# Properties predicted by machine learning for possibly hypothetical materials (not calculations)

Crystal & Method & Remark & Result \\
\hline
GaAs/Al$_{0.0625}$Ga$_{0.9375}$As$_{0.1875}$Sb$_{0.8125}$, (001) orientation, at the in-plane lattice constant of GaAs & ML-HSE06 + spin-orbit coupling & this method failed a lab check & ΔE$_c$ (Al$_{0.0625}$Ga$_{0.9375}$As$_{0.1875}$Sb$_{0.8125}$ relative to GaAs) 0.20 eV \\
GaN/Zn$_{0.75}$Cd$_{0.25}$O, (10−10) orientation, at the in-plane lattice constant of GaN & ML-HSE06 + spin-orbit coupling & this method failed a lab check & ΔE$_c$ (Cd$_{0.25}$Zn$_{0.75}$O relative to GaN) -0.86 eV \\
AlP$_{0.0625}$As$_{0.9375}$/AlP$_{0.25}$As$_{0.75}$, (110) orientation, at the in-plane lattice constant of InAs & ML-HSE06 + spin-orbit coupling & this method failed a lab check & ΔE$_c$ (AlAs$_{0.75}$P$_{0.25}$ relative to AlAs$_{0.9375}$P$_{0.0625}$) -0.09 eV \\
In$_{0.5625}$Al$_{0.0625}$Ga$_{0.375}$As/In$_{0.125}$Al$_{0.75}$Ga$_{0.125}$As$_{0.6875}$Sb$_{0.3125}$, (001) orientation, at the in-plane lattice constant of InP & ML-HSE06 + spin-orbit coupling & this method failed a lab check & ΔE$_c$ (In$_{0.125}$Al$_{0.75}$Ga$_{0.125}$As$_{0.6875}$Sb$_{0.3125}$ relative to In$_{0.5625}$Al$_{0.0625}$Ga$_{0.375}$As) 0.91 eV \\
GaAs/Al$_{0.875}$Ga$_{0.125}$As$_{0.8125}$P$_{0.1875}$, (110) orientation, at the in-plane lattice constant of GaAs & ML-HSE06 + spin-orbit coupling & this method failed a lab check & ΔE$_c$ (Al$_{0.875}$Ga$_{0.125}$As$_{0.8125}$P$_{0.1875}$ relative to GaAs) 0.10 eV \\
Ge$_{0.53125}$Si$_{0.46875}$/Si, (001) orientation, at the in-plane lattice constant of Si$_{0.25}$Ge$_{0.75}$ & ML-HSE06 + spin-orbit coupling & this method failed a lab check & ΔE$_c$ (Si relative to Si$_{0.46875}$Ge$_{0.53125}$) -0.47 eV \\
Al$_{0.5625}$Ga$_{0.4375}$As$_{0.75}$P$_{0.25}$/Ge$_{0.875}$Si$_{0.125}$, (001) orientation, at the in-plane lattice constant of Si$_{0.75}$Ge$_{0.25}$ & ML-HSE06 + spin-orbit coupling & this method failed a lab check & ΔE$_c$ (Si$_{0.125}$Ge$_{0.875}$ relative to Al$_{0.5625}$Ga$_{0.4375}$As$_{0.75}$P$_{0.25}$) 0.04 eV \\
In$_{0.375}$Ga$_{0.625}$P$_{0.5}$Sb$_{0.5}$/Al$_{0.5625}$In$_{0.4375}$As, (110) orientation, at the in-plane lattice constant of InP & ML-HSE06 + spin-orbit coupling & this method failed a lab check & ΔE$_c$ (In$_{0.4375}$Al$_{0.5625}$As relative to In$_{0.375}$Ga$_{0.625}$P$_{0.5}$Sb$_{0.5}$) -0.01 eV \\